# Predictions of a model fitted to DFT for materials that may not exist

Compound & Symmetry & Method & Result \\
\hline
Y3In2Ga5O15 & P-1 & ML-r²SCAN+U & ion-clamped dielectric constant 3.80 \\
Ho4BeHgS8 & C2/m, No. 12 & ML-HSE06 & ion-clamped dielectric constant 5.94 \\
LiSrP & P63/mmc, No. 194 & ML-r²SCANh & ion-clamped dielectric constant 6.63 \\
RbV2AsO4 & I-42m, No. 121 & ML-r2SCAN & r2SCAN-calculated ε_inf 5.18 \\
sulfate of potash magnesia & P21/c, No. 14 & ML-HSE06 & ion-clamped dielectric constant 2.29 \\
K5La4Si4O16F & I-4, No. 82 & ML-HSE06 & ion-clamped dielectric constant 2.98 \\
Cd2As2Se6 & Cm, No. 8 & ML-HSE06 & ion-clamped dielectric constant 7.77 \\
Cd2ScNbO6 & P21/c, No. 14 & ML-r2SCAN & ion-clamped dielectric constant 5.26 \\
Y3InN4 & I4/mmm & ML-HSE06 & ion-clamped dielectric constant 7.25 \\
CaHf2B7N3O11 & P21, No. 4 & ML-HSE06 & ion-clamped dielectric constant 3.29 \\
K4Na3Li3P6O20 & P1, No. 1 & ML-r2SCAN & ion-clamped dielectric constant 2.26 \\
CrO & P212121 & ML-r2SCAN & r2SCAN-calculated ε_inf 7.51 \\
Rb2NaInSb2 & Ibam & ML-HSE06 & ion-clamped dielectric constant 7.13 \\
FrSr(BH4)3 & P21212, No. 18 & ML-HSE06 & ion-clamped dielectric constant 2.42 \\
Ba3In2MoO9 & P21, No. 4 & ML-HSE06 & ion-clamped dielectric constant 4.33 \\
YHF2 & Pnma, No. 62 & ML-r²SCAN and HSE06 & ion-clamped dielectric constant 2.88 \\
AlBiO3 & R-3, No. 148 & ML-HSE06 & ion-clamped dielectric constant 3.78 \\
Ba3Ti2O7 & I4/mmm, No. 139 & ML-r²SCANh & ion-clamped dielectric constant 4.87 \\
HfSn3O8 & P2/m, No. 10 & ML-r2SCAN & ion-clamped dielectric constant 4.18 \\
Pb2CoMoO6 & P21/m, No. 11 & ML-HSE06 & ion-clamped dielectric constant 6.20 \\
CuCrF5 & C2/c, No. 15 & ML-r²SCAN+U and HSE06 & ion-clamped dielectric constant 2.47 \\
Cs3KRe2N6 & Aem2, No. 39 & ML-r2SCAN & r2SCAN-calculated ε_inf 4.26 \\
rubidium fluosilicate & Fm-3m, No. 225 & ML-r2SCAN & ion-clamped dielectric constant 1.89 \\
ThTaN3 & R3c, No. 161 & ML-r2SCAN & ion-clamped dielectric constant 10.4 \\